At the ML-HSE06 with spin–orbit coupling level, the interface of InAsSb (Sb content 6.25%) with In0.75Al0.25As0.0625P0.9375 grown on GaSb(110) (remark: this method failed a lab check) shows a band offset CBM(second layer) − CBM(first layer) of 0.44 eV.
At the ML-HSE06 with spin–orbit coupling level, the interface of InGaAs (In content 81.25%) with Al0.9375Ga0.0625As0.1875Sb0.8125 grown on InP(001) (remark: this method failed a lab check) shows a band offset CBM(second layer) − CBM(first layer) of 1.03 eV.
At the ML-HSE06 with spin–orbit coupling level, MgS0.75Te0.25/CdS on Ge(110) (remark: this method failed a lab check) shows a band offset CBM(second layer) − CBM(first layer) of -1.24 eV.
At the ML-HSE06 with spin–orbit coupling level, the interface of In0.1875Ga0.8125As0.8125P0.1875 with Al0.25Ga0.75As0.5625Sb0.4375 grown on GaAs(001) (remark: this method failed a lab check) shows a band offset CBM(second layer) − CBM(first layer) of 0.39 eV.
At the ML-HSE06 with spin–orbit coupling level, the interface of AlAsP (P content 18.75%) with In0.25Al0.5625Ga0.1875As0.625Sb0.375 grown on InP(001) (remark: this method failed a lab check) shows a band offset CBM(second layer) − CBM(first layer) of 0.34 eV.
At the ML-HSE06 with spin–orbit coupling level, the interface of MgZnO (Mg content 31.25%) with InAlN (In content 37.5%) grown on GaN(0001) (remark: this method failed a lab check) shows a band offset CBM(second layer) − CBM(first layer) of -0.47 eV.
At the ML-HSE06 with spin–orbit coupling level, the interface of InAs with Zn0.375Cd0.1875Mg0.4375S0.375Se0.625 grown on AlAs0.875Sb0.125(001) (remark: this method failed a lab check) shows a band offset CBM(second layer) − CBM(first layer) of 0.82 eV.
According to ML-HSE06 with spin–orbit coupling, the interface of AlSb with In0.125Al0.875As0.125Sb0.875 grown on GaSb(001) (remark: this method failed a lab check) has a band offset CBM(second layer) − CBM(first layer) of -0.01 eV.